{"formula": "Cmce CoGe2(110) on Fm-3m CsH(100)", "xc": "ML-r²SCAN+rVV10", "remark": "this method failed a lab check", "W_sep [J/m2]": 0.89}
{"formula": "film of PaN(110) (Fm-3m) on RbSmS₂(10-14) (R-3m)", "xc": "ML-r²SCAN+rVV10", "remark": "this method failed a lab check", "W_sep [J/m2]": 1.03}
{"formula": "film of Cu(111) (Fm-3m) on Ba₂MgWO₆(100) (Fm-3m), lattice match 3", "xc": "ML-r²SCAN+rVV10", "remark": "this method failed a lab check", "W_sep [J/m2]": 1.13}
{"formula": "film of TmTl(110) (Pm-3m) on Hf₂N₂S(0001) (P-3m1), lattice match 2", "xc": "ML-r²SCAN+rVV10", "remark": "this method failed a lab check", "W_sep [J/m2]": 1.88}
{"formula": "P4/nmm Ba2OTe(001) on P4/nmm TaMoN(001)", "xc": "ML-r²SCAN+rVV10", "remark": "this method failed a lab check", "W_sep [J/m2]": 0.60}
{"formula": "film of Bi₄Ge₃O₁₂(100) (I-43d) on SbI₃(10-11) (R-3)", "xc": "ML-r²SCAN+rVV10", "remark": "this method failed a lab check", "W_sep [J/m2]": 0.47}
{"formula": "film of AlF₃(10-11) (R-3c) on MgTe(10-10) (P6₃mc)", "xc": "ML-r²SCAN+rVV10", "remark": "this method failed a lab check", "W_sep [J/m2]": 0.88}
{"formula": "film of BaO₂H₂(001) (P2₁/c) on SiO₂(101) (P4₁2₁2)", "xc": "ML-r²SCAN+rVV10", "remark": "this method failed a lab check", "W_sep [J/m2]": 1.97}